These calculated values have been blurred a little, so none is exact

compound	symmetry	system	functional	remark	result
alpha-Al₂O₃	-	carbon-oxygen pair (C(Al)–Oᵢ)	approximate HSE	-	transition level above valence band (+1/-1) 2.47 eV
4H-SiC	-	carbon vacancy (VC)	approximate HSE	-	transition level above valence band (+2/+1) 2.04 eV
wurtzite ZnO	P63mc	F on O's site next to a vacancy of Zn	approximate HSE	-	transition level above valence band (0/-1) 0.36 eV
diamond cubic Si	Fd3̄m	sulfur-oxygen pair (S(Si)–Oᵢ)	approximate HSE	-	transition level above valence band (+1/0) 0.62 eV
w-AlN	-	germanium-vacancy pair (GeAl–VN)	approximate HSE	Ge_Al–v_N(-4) may not be converged; a lower state of Ge_Al–v_N(-3) may be missing	transition level above valence band (-3/-4) 5.52 eV
beta-Ga2O3	C2/m	S on O's site next to a vacancy of Ga	approximate HSE	S_O–v_Ga(+3) can rearrange into a lower defect; S_O–v_Ga can rearrange into a lower defect	transition level above valence band (+3/0) 2.02 eV
2H-WS2	P63/mmc	Re on W's site next to a vacancy of W	approximate HSE	-	transition level above valence band (0/-1) 0.05 eV
α-quartz SiO₂	-	germanium-vacancy pair (GeSi–VO)	approximate HSE	-	transition level above valence band (0/-1) 6.65 eV
diamond-cubic Ge	Fd3̄m	boron-vacancy pair (BGe–VGe)	approximate HSE	-	transition level above valence band (-2/-3) 1.16 eV
monoclinic HfO₂	-	fluorine-titanium pair (FO–TiHf)	approximate HSE	-	transition level above valence band (+1/0) 3 eV
zircon-type HfSiO₄	-	fluorine-silicon pair (FO–SiHf)	approximate HSE	-	transition level above valence band (0/-1) 4.74 eV
MgO	Fm-3m	F on O's site next to Ti on Mg's site	approximate HSE	-	transition level above valence band (+2/+1) 4.09 eV
2H-MoS₂	-	selenium-hydrogen pair (Se(S)–Hᵢ)	approximate HSE	-	transition level above valence band (+1/0) 0.43 eV
hexagonal La2O3	P-3m1	Y on La's site next to Y on La's site	approximate HSE	-	transition level above valence band (0/-1) 5.06 eV
rutile SnO2	P42/mnm	Mg on Sn's site	approximate HSE	-	transition level above valence band (0/-1) 0.71 eV
monoclinic ZrO₂	P2₁/c	calcium-scandium pair (CaZr–ScZr)	approximate HSE	the host may rearrange around Ca_Zr–Sc_Zr(-1)	transition level above valence band (-1/-3) 0.88 eV